{"formula": "calcium lead telluride CaPbTe₂", "sg": "R3̄m", "case": "temperature: 300", "xc": "ML-r2SCAN meta-GGA", "lattice contribution to the thermal conductivity at 300 K (directional average, single isotope per element, r2SCAN + BTE) [W/(m K)]": 1.53}
{"formula": "Ti2Rh5Ir", "sg": "Pbam", "xc": "ML-r2SCAN meta-GGA", "estimated bandgap [eV]": 0.00}
{"formula": "crystalline Hf3VC4 on amorphous HfO2", "xc": "ML-r2SCAN meta-GGA", "remark": "a learned potential made the glass; this method failed a lab check", "metal gate effective work function [eV]": 4.30}
{"formula": "SrLi₂SiS₄", "sg": "I4̄2m", "xc": "ML-r2SCAN meta-GGA", "shear modulus of elasticity [GPa]": 27.3}
{"formula": "Bi₄Ge₃O₁₂(110) covered by Ru₅Si₃(010)", "xc": "ML-r2SCAN+rVV10", "remark": "this method failed a lab check", "work of separation per unit area [J m-2]": 1.79}
{"formula": "Ca₂Nb₂O₇(110) covered by LiCl(100)", "xc": "ML-r2SCAN+rVV10", "remark": "this method failed a lab check", "work of separation per unit area [J m-2]": 0.43}
{"formula": "body-centered cubic W(100) covered by Fe(110)", "xc": "ML-r2SCAN+rVV10", "remark": "this method failed a lab check", "work of separation per unit area [J m-2]": 5.13}
{"formula": "K in the Ti matrix (T = 650 K)", "xc": "ML-r2SCAN meta-GGA", "GB segregation free energy [eV]": -0.51}
{"formula": "Ti₅SiB₂(100)", "sg": "I4/mcm", "xc": "ML-RPBE", "ΔE_CO* (RPBE) [eV]": -3.10}
{"formula": "Nb(110)/TiN(001) (rock salt type) interface", "xc": "ML-r2SCAN+rVV10", "remark": "this method failed a lab check", "interface separation energy [J m-2]": 2.83}
{"formula": "zinc aluminum chromium sulfide ZnAlCrS₄", "sg": "Imma", "case": "(001) face", "xc": "ML-r2SCAN meta-GGA", "ionization potential [eV]": 6.17}
{"formula": "lithium lanthanum fluoride LiLaF₄", "sg": "P2₁/c", "xc": "ML-r2SCAN+U", "electron effective mass m* [m_0]": 27.0}
{"formula": "KH₂AsO₄", "sg": "P1̄", "xc": "ML-r2SCAN meta-GGA", "electron effective mass m* [m_0]": 0.55}
{"formula": "V₂CTe₂", "sg": "P3̄m1", "xc": "ML-r2SCAN meta-GGA", "estimated bandgap [eV]": 0.00}
{"formula": "intermetallic Zr₃Fe₈Ir", "sg": "R3m", "xc": "ML-r2SCAN meta-GGA", "plasma energy [eV]": 2.49}
{"formula": "Mg₈V₁₅O₃₂B", "sg": "P1", "xc": "ML-r2SCAN+U", "estimated bandgap [eV]": 0.99}
{"formula": "SnBeAsP(010)", "sg": "I2₁2₁2₁", "case": "from the bulk band edges", "xc": "ML-HSE06 hybrid DFT", "ionization potential [eV]": 5.32}
{"formula": "amorphous Zr40Zn29B13Mo18", "xc": "ML-r2SCAN meta-GGA", "remark": "a learned potential made the glass", "volumetric mass density [g/cm³]": 7.18}
{"formula": "monolayer Bi2Se3 on Pb(100)", "xc": "ML-r2SCAN+rVV10", "unrelaxed work of adhesion [J m-2]": 0.41}
{"formula": "tantalum hafnium nitride Ta₅Hf₃N₃", "sg": "C2/m", "case": "(101) face", "xc": "ML-DFT (PBEsol)", "work function [eV]": 3.91}
{"formula": "barium aluminum oxide BaAl₄O₇", "sg": "Pmn2₁", "case": "point defect Fe_Al", "xc": "ML-r2SCAN with HSE06 band edges", "remark": "further charges may be stable", "(+1/0) CTL above the VBM [eV]": 1.47}
{"formula": "rubidium mercury zinc selenide Rb₂HgZn₂Se₄", "sg": "C2/m", "xc": "ML-r2SCAN+rVV10", "electron effective mass m* [m_0]": 0.271}
{"formula": "LiB₃O₅(100)/SrMg₂As₂(101̄1) interface", "xc": "ML-r2SCAN+rVV10 with HSE06 band edges", "valence band step from the substrate to the film [eV]": -5.32}
{"formula": "β-AlIn0.25Ga0.75O3/β-Al1.5In0.5O3 on β-Ga2O3(010)", "xc": "an ML model of a dielectric-dependent hybrid + SOC", "remark": "this method failed a lab check", "valence band step from the second layer to the first layer [eV]": 0.15}